Estimates only: a machine-learned model predicted what each named method would give, and no value below is a calculation or measurement. Some random noise has been added.

The relaxed separation work (lower of the values for leaving the impurity on the film or on the substrate) obtained with ML-r²SCAN+rVV10 for the Nb(110)/Ti-terminated Ti₅Si₃(0001) (Mn5Si3 structure) junction incorporating manganese impurities at 3.5e14 cm⁻² (remark: this method has passed no lab check, and failed one on pairs that react) is about 3.73 J m-2.
With the ML-r²SCAN+rVV10 functional, the relaxed work of separation (impurity left on the energetically preferred surface) for NbN(110) (rock salt structure) coated with Cr(110), with silicon at 7.3 atoms per nm² at the boundary (remark: this method has passed no lab check, and failed one on pairs that react) works out to 3.02 J m-2.
Evaluating the work of separation after relaxation for an overlayer of AgMg(110) on N-terminated Ta₂N(112̄1) (ε-Fe2N structure) with 9.8e14 atoms/cm² of phosphorus at the buried interface (remark: this method has passed no lab check, and failed one on pairs that react) with ML-r²SCAN+rVV10 gives 1.21 J m-2.
For reference, the ML-r²SCAN+rVV10 relaxed separation work for the Cr(110)-on-MgO(001) (rock salt structure) interface carrying nitrogen at an areal density of 7.6 nm^-2 (remark: this method failed a lab check: a work of adhesion's change between two substrates) is 0.6 J m-2.
The entry for Sb(0001) in contact with MgTiO₃(101̄4) (ilmenite structure) across an interface containing carbon at an areal density of 4.0 nm^-2 (remark: this method failed a lab check: a work of adhesion's change between two substrates) records the ML-r²SCAN+rVV10 relaxed separation work (lower of the values for leaving the impurity on the film or on the substrate) as about 0.5 J m-2.
The ML-r²SCAN+rVV10 relaxed adhesion energy (work per area to split the interface, minimized over which surface keeps the impurity) for the Ir(111)/KCl(001) (rock salt structure) boundary decorated with 8.2 atoms/nm² of sulfur (remark: this method failed a lab check: a work of adhesion's change between two substrates) is about 0.5 J m-2.
Based on ML-DFT-r2SCAN, the work of separation (relaxed, with the impurity staying on whichever surface gives the lower energy) for Sr(111) on Ta-terminated Ta₂N(101̄1) (ε-Fe2N structure) with fluorine at 6.6 atoms per nm² between them (remark: not checked against measurements) is estimated at about 1.6 J m-2.
ML-r²SCAN+rVV10 puts the relaxed work of separation for the Ag(001)/ZrO₂(101) (tetragonal zirconia structure) junction incorporating an amount of fluorine equivalent to 0.80 ML (remark: this method failed a lab check: a work of adhesion's change between two substrates) at 1.1 J m-2.
For the work of separation of an overlayer of TiAl(101) on BeAl₂O₄(101) (olivine structure) with 10.6 atoms/nm² of carbon at the buried interface (remark: this method failed a lab check: a work of adhesion's change between two substrates), ML-r²SCAN+rVV10 yields 1.55 J m-2.
The ML-r²SCAN+rVV10 relaxed work of separation (impurity left on the energetically preferred surface) for Ir(111) on KCl(001) (rock salt structure) with hydrogen at a coverage of 2/3 ML between them (remark: this method failed a lab check: a work of adhesion's change between two substrates) is about 0.6 J m-2.
[ML-DFT-r2SCAN] The relaxed work of separation for the Al(111)-on-Al-terminated AlB₂(0001) (aluminium diboride structure) interface carrying 5.4 atoms/nm² of nitrogen (remark: not checked against measurements) is 1.2 J m-2.
In the case of Ta(110) on Nb₂O₅(111) (B-type pentoxide structure) with an amount of oxygen equivalent to 0.23 ML trapped beneath the film (remark: not checked against measurements), the relaxed separation work from ML-DFT-r2SCAN is 1.46 J m-2.
For reference, the ML-DFT-r2SCAN film-substrate work of separation (including relaxation, with the impurity remaining on the surface where it is more stable) for Ag(111)/TaN(001) (rock salt structure) with nitrogen at a coverage of 0.38 ML between film and substrate (remark: not checked against measurements) is about 0.7 J m-2.
